* film of NiB on AlSb (001): ML-r²SCAN specific interface energy γi 0.64 J m⁻²